# Surrogate-model predictions for possibly hypothetical materials

formula	symmetry	method	remark	result
Lu6O5N	C2/m	ML-r²SCAN	probably metallic, and in good metals electrons carry most of the heat	minimum lattice thermal conductivity κ_min 1.08 W/m·K
Sc5C2Sb	I4/mcm	ML-r²SCAN	-	minimum unscreened plasma frequency 1.73 eV
Sr5AuTa24O66	C2	ML-r²SCAN	-	volumetric mass density 8.07 g/cc
CaBaFeBiO5	P212121	ML-r²SCAN	-	Young's modulus of elasticity 107 GPa